Surrogate-model predictions

{"compound": "Cu2O", "space_group": "Pn-3m", "system": "+2 state of interstitial S, cuprite", "method": "estimated r2SCAN", "diffusion barrier [eV]": 0.79}
{"compound": "zinc-blende GaAs", "system": "complex of N substituting for As and Zr substituting for Ga", "method": "surrogate HSE06", "association energy for N_As(0) + Zr_Ga(+1) + 2 e⁻ → N_As–Zr_Ga(-1) [eV]": 0.57}
{"compound": "sphalerite ZnSe", "system": "complex of phosphorus substituting for selenium and substitutional silicon on the zinc sublattice", "method": "estimated HSE06", "neutral complex dissociation energy [eV]": 2.8}
{"compound": "monoclinic HfO2", "system": "W occupying one Hf site adjacent to the W_Hf substitutional defect", "method": "ML-predicted HSE06", "binding energy with pair and constituents neutral [eV]": 0.17}